# Properties predicted by machine learning for real and hypothetical materials

## Y3PB5 (I4/mcm)
ML-r2SCAN+rVV10 results
cohesive energy E_c: 6.09 eV/atom

## Sr13Pt2 (Pna21)
ML-DFT (r2SCAN) results
cohesive energy E_c: 2.52 eV/atom

## cubic Li₃Y₃ZrMnGa₂ (I4̄3m)
ML-DFT (r2SCAN) results
cohesive energy E_c: 3.41 eV/atom

## tetragonal Ba₂Mn₄GeP₃ (P4mm)
ML-DFT (r2SCAN) results
cohesive energy E_c: 3.95 eV/atom

## tetragonal Na₂GaBO₄ (I4̄)
ML-DFT (r2SCAN) results
cohesive energy E_c: 5.02 eV/atom

## tetragonal La₂ZnGe₃Sn₄ (P4̄m2)
ML-DFT (r2SCAN) results
cohesive energy E_c: 3.73 eV/atom

## monoclinic Cu₈Zn₂Al (C2/m)
ML-DFT (r2SCAN) results
cohesive energy E_c: 3.52 eV/atom

## monoclinic NaBi₂YSi₂O₈F₂ (P2₁)
ML-DFT (r2SCAN) results
cohesive energy E_c: 5.47 eV/atom

## monoclinic oxonium nitrate (P2₁)
ML-r2SCAN+rVV10 results
cohesive energy E_c: 3.60 eV/atom

## Y6Sn2BiTe3 (C2/m)
ML-r2SCAN+rVV10 results
cohesive energy E_c: 4.94 eV/atom

## monoclinic BaBAlO₄ (C2)
ML-DFT (r2SCAN) results
cohesive energy E_c: 6.40 eV/atom

## orthorhombic MgAl₂Ag₂Pt₄ (Pmm2)
ML-DFT (r2SCAN) results
cohesive energy E_c: 4.84 eV/atom